Estimated by a model fitted to DFT

Formula & Functional & Work of separation [J/m²] \\
\hline
Pd$_{5}$B$_{2}$(201)/SrSn(010) interface & surrogate r2SCAN+rVV10 & 2.01 \\